ML estimates for materials that may not exist (not simulated directly)

When Ag1 Br3 H4 N1 (space group P-4m2) is calculated with ML-DFT (r2SCAN), the lowest plasma frequency is 2.99 eV.
We ran ML-r2SCAN+rVV10 and r2SCAN on Sr3Bi4W2Se2O19 (space group P-1) and found that its hole polaron mass is 10.7 m_e.
When MnPtSnO6 (space group P-31c) (at 300 K) is calculated with ML-r2SCAN+U, the lattice thermal conductivity is 17.9 W/(m K).
We ran ML-r2SCAN+rVV10 on Rb1 S2 Sb1 (space group R-3m) (calculated at 300 K) and found that its frequency below which heat is carried (90%) is 146 cm-1.
We ran ML-DFT (r2SCAN) on Ir1 Mo1 Ni1 (space group Imm2) and found that its formation energy with spin-orbit coupling is -0.18 eV/atom.
We ran ML-hybrid DFT (HSE06) on Br1 Cu3 O8 Sc1 Se2 (space group Pmmn) and found that its predicted band gap with spin-orbit coupling is 2.90 eV.
When Bi4 Pd3 (space group R-3m) is calculated with ML-r2SCAN+rVV10 (remark: probably metallic, and in good metals electrons carry most of the heat), the minimum lattice thermal conductivity is 0.398 W/(m K).
When Ga3 Ge1 Si4 (space group P4/mmm) is calculated with ML-DFT (r2SCAN), the longitudinal sound speed is 5.48 km/s.
When Ca6 Cu6 In5 Ni4 Sr4 (space group P4/mbm) is calculated with ML-DFT (r2SCAN), the absorption of a small sphere in water (400 to 700 nm) is 26.6 μm²/μm³.
When Ga3 Mg4 Zr1 (space group P4/mmm) is calculated with ML-DFT (r2SCAN), the elastic constant (C33) is 99 GPa.
When Mg6 Ni1 Sn2 (space group P-62m) is calculated with ML-DFT (r2SCAN), the Poisson ratio is 0.294.
We ran ML-DFT (r2SCAN) on Co1 Ir2 (space group Pa-3) and found that its reflectance (550 nm) is 72.2 %.
We ran ML-DFT (r2SCAN) on Hf1 Sc2 Sn3 V3 (space group Amm2) and found that its rms Fermi velocity is 1.92 ×10⁵ m/s.
We ran ML-DFT (r2SCAN) on Au2 Fe2 In1 (space group C2/c) and found that its Poisson ratio is 0.389.
We ran ML-r2SCAN+rVV10 on Ni(111) bonded to MgTiO₃(10−14) (remark: this method failed a lab check) and found that its contact angle is 120 degrees.
When Ti3Cu4 on diamond(111) is calculated with ML-r2SCAN with HSE06 band edges (remark: this method failed a lab check), the hole barrier is 1.32 eV.